Machine-learning estimates, not calculations

{"formula": "cubic Y2O3", "sg": "Ia-3", "case": "migration of the hafnium interstitial, bixbyite, net charge +4", "xc": "ML-estimated r2SCAN", "migration barrier [eV]": 2.07}
{"formula": "InP", "sg": "F-43m", "case": "Ni migration by the interstitial mechanism, zinc-blende, charge +1", "xc": "ML-predicted r2SCAN", "migration barrier [eV]": 0.59}
{"formula": "cubic GaSb", "sg": "F-43m", "case": "migration of the copper interstitial, zinc-blende, net charge 0", "xc": "ML-estimated r2SCAN", "migration barrier [eV]": 0.26}
{"formula": "ZnS", "sg": "F-43m", "case": "Ge migration by the vacancy mechanism, zinc-blende, on Zn's site, paired with a vacancy of Zn, charge 0", "xc": "ML-r2SCAN", "migration barrier [eV]": 1.88}
{"formula": "cubic Sc2O3", "sg": "Ia-3", "case": "migration of the vanadium interstitial, bixbyite, net charge +5", "xc": "ML-estimated HSE06", "migration barrier [eV]": 1.83}
{"formula": "hexagonal AlN", "sg": "P6_3mc", "case": "migration of the lutetium interstitial, wurtzite, triply positive", "xc": "surrogate r2SCAN", "migration barrier [eV]": 1.58}
{"formula": "cubic SiC", "sg": "F-43m", "case": "diffusion of carbon-site bismuth via carbon vacancies, 3C, net charge 0", "xc": "ML-predicted r2SCAN", "migration barrier [eV]": 5.76}
{"formula": "TiO2", "sg": "P42/mnm", "case": "Sb migration by the interstitial mechanism, rutile, charge +1", "xc": "ML-predicted r2SCAN", "migration barrier [eV]": 1.14}
{"formula": "monoclinic InGaZnO4", "sg": "P2/m", "case": "migration of the phosphorus interstitial, ordered crystalline, triply positive", "xc": "surrogate HSE06", "migration barrier [eV]": 1.73}
{"formula": "hexagonal BeO", "sg": "P6_3mc", "case": "migration of the titanium interstitial, wurtzite, singly positive", "xc": "ML-r2SCAN", "migration barrier [eV]": 1.51}
{"formula": "tetragonal ZrO2", "sg": "P4_2/nmc", "case": "migration of the tungsten interstitial, tetragonal, net charge +6", "xc": "surrogate r2SCAN", "migration barrier [eV]": 2.66}
{"formula": "HfO2", "sg": "P21/c", "case": "B migration by the interstitial mechanism, monoclinic, charge -1", "xc": "estimated HSE06", "migration barrier [eV]": 1.85}
{"formula": "rhombohedral LaAlO3", "sg": "R-3c", "case": "migration of the hydrogen interstitial, rhombohedral, singly positive", "xc": "surrogate r2SCAN", "migration barrier [eV]": 0.46}
{"formula": "orthorhombic Si2N2O", "sg": "Cmc2_1", "case": "migration of the ruthenium interstitial, orthorhombic, singly positive", "xc": "ML-predicted r2SCAN", "migration barrier [eV]": 0.69}
{"formula": "cubic Si", "sg": "Fd-3m", "case": "migration of the antimony interstitial, diamond-cubic, triply positive", "xc": "ML-estimated r2SCAN", "migration barrier [eV]": 1.49}
{"formula": "cubic NiSi2", "sg": "Fm-3m", "case": "diffusion of silicon-site aluminum via silicon vacancies, fluorite-type", "xc": "ML-estimated r2SCAN", "migration barrier [eV]": 1.75}